Machine-learning estimates, not calculations

* rutile GeO2, complex formed by an O-site vacancy and a Ge self-interstitial: ML-HSE06 binding energy of the complex (energy released on pairing) for Fermi energy at mid-gap 0.59 eV
* diamond (C), complex formed by substitutional Ga and substitutional S: ML-HSE06 (remark: shallow levels aren't counted) (0/1+) CTL above the VBM 3.92 eV
* monoclinic ordered Hf0.5Zr0.5O2 (No. 7), complex formed by Hf-site La and a Na interstitial defect, an ordered alloy: ML-estimated HSE06 binding energy of the complex (energy released on pairing) for La_Hf¹⁻ + Na_i¹⁺ -> (La_Hf–Na_i)⁰ 0.26 eV
* diamond cubic Si, complex formed by substitutional C and substitutional Ca: ML-estimated HSE06 (remark: shallow levels aren't counted) (2-/1-) CTL above the VBM 0.95 eV
* zincblende GaAs, complex formed by Ga-site Al and As-site Se: surrogate HSE06 binding energy of the complex (energy released on pairing) for Al_Ga⁰ + Se_As¹⁺ -> (Al_Ga–Se_As)¹⁺ 0.03 eV
* 4H-SiC (No. 186), complex formed by Si-site As and C-site Sc: surrogate HSE06 binding energy of the complex (energy released on pairing) for Fermi energy at mid-gap 1.23 eV
* bixbyite In2O3, complex formed by In-site Re and a K interstitial defect: ML-estimated HSE06 (remark: shallow levels aren't counted) (1+/2+) CTL above the VBM 2.47 eV
* monoclinic HfO2 (P21/c), Ba on Hf's site next to interstitial N: ML-estimated HSE06 (remark: shallow levels aren't counted) (1-/0) CTL above the VBM 2.4 eV
* α-CaF2, complex formed by Ca-site Cu and Ca-site Y: ML-estimated HSE06 (remark: shallow levels aren't counted) (0/1+) CTL above the VBM 3.19 eV
* 2H-WS2, complex formed by S-site O and W-site Zr: ML-estimated HSE06 binding energy of the complex (energy released on pairing) for O_S⁰ + Zr_W⁰ -> (O_S–Zr_W)⁰ 0.62 eV
* wurtzite AlN, complex formed by Al-site Sc and N-site Te: surrogate HSE06 binding energy of the complex (energy released on pairing) for Sc_Al⁰ + Te_N⁰ -> (Sc_Al–Te_N)⁰ 0.54 eV
* SnO (P4/nmm), Fe migration by the interstitial mechanism, tetragonal, charge +2: ML-predicted r2SCAN migration barrier 0.69 eV
* orthorhombic YF3 (No. 62), Co_i migration, orthorhombic, 1+ charge state: surrogate HSE06 migration barrier 1.33 eV
* orthorhombic Si2N2O (No. 36), complex formed by N-site I and a vanadium interstitial defect: estimated HSE06 binding energy of the complex (energy released on pairing) for I_N⁰ + vanadium_i¹⁺ -> (I_N–vanadium_i)¹⁺ 1.21 eV
* hexagonal TaN (No. 187), Mg–vacancy pair moving on the N sublattice, WC-type: estimated r2SCAN migration barrier 4.66 eV
* α-Al2O3 (R-3c), Se on O's site next to Sr on Al's site: ML-predicted HSE06 (remark: shallow levels aren't counted) (3+/4+) CTL above the VBM 0.4 eV
* h-BN, complex formed by B-site C and B-site Si: estimated HSE06 binding energy of the complex (energy released on pairing) for Fermi energy at mid-gap -0.37 eV
* cubic MgO (No. 225), complex formed by O-site N and a F interstitial defect: ML-estimated HSE06 (remark: shallow levels aren't counted) (3+/4+) CTL above the VBM 0.12 eV
* 2H-MoS2 (P63/mmc), Cl on S's site next to interstitial C: surrogate HSE06 binding energy of the complex (energy released on pairing) for Cl_S⁰ + C_i⁰ -> (Cl_S–C_i)⁰ 0.78 eV
* low quartz (SiO2), complex formed by Si-site As and a Li interstitial defect: surrogate HSE06 binding energy of the complex (energy released on pairing) for Fermi energy at mid-gap 0.79 eV
* rhombohedral perovskite LaAlO3, complex formed by La-site Zr and an Al self-interstitial: ML-predicted HSE06 (remark: shallow levels aren't counted) (0/1+) CTL above the VBM 4.94 eV
* α-GaN, complex formed by Ga-site Sn and Ga-site W: ML-predicted HSE06 binding energy of the complex (energy released on pairing) for Sn_Ga¹⁺ + W_Ga²⁺ -> (Sn_Ga–W_Ga)³⁺ -0.87 eV
* wurtzite ZnO (P63mc), C on O's site next to Lu on Zn's site: ML-predicted HSE06 binding energy of the complex (energy released on pairing) for neutral pair from neutral constituents 1.19 eV
* 2H-WSe2, complex formed by a Li interstitial defect and an O interstitial defect: surrogate HSE06 binding energy of the complex (energy released on pairing) for Li_i¹⁺ + O_i²⁻ -> (Li_i–O_i)¹⁻ 1.08 eV
* monoclinic InGaZnO4 (No. 10), complex formed by In-site Ti and a Co interstitial defect, an ordered alloy: surrogate HSE06 binding energy of the complex (energy released on pairing) for Ti_In¹⁺ + Co_i²⁺ -> (Ti_In–Co_i)³⁺ -0.65 eV
* tetragonal ZrSiO4 (No. 141), complex formed by Zr-site Ta and a Na interstitial defect: ML-estimated HSE06 (remark: shallow levels aren't counted) (0/1+) CTL below the CBM 1.3 eV
* monoclinic Ga2O3 (No. 12), Re_i migration, β-phase, 5+ charge state: ML-predicted HSE06 migration barrier 1.75 eV
* cubic ZnSe, complex formed by Zn-site In and Zn-site La: ML-HSE06 binding energy of the complex (energy released on pairing) for Fermi energy at the conduction band edge -0.25 eV
* baddeleyite (ZrO2), complex formed by Zr-site Ba and Zr-site Ge: estimated HSE06 (remark: shallow levels aren't counted) (0/1+) CTL below the CBM 4.56 eV
* CuAu-type In0.5Ga0.5As, complex formed by Ga-site Mg and a Ni interstitial defect, an ordered alloy: surrogate HSE06 binding energy of the complex (energy released on pairing) for Fermi energy at the valence band edge 0.8 eV
* AlAs (F-43m), Ru migration by the interstitial mechanism, zinc-blende, charge 0: ML-estimated HSE06 migration barrier 1.03 eV
* cubic CeO2, complex formed by Ce-site As and Ce-site Zn: ML-HSE06 binding energy of the complex (energy released on pairing) for As_Ce³⁻ + Zn_Ce²⁻ -> (As_Ce–Zn_Ce)⁵⁻ -0.16 eV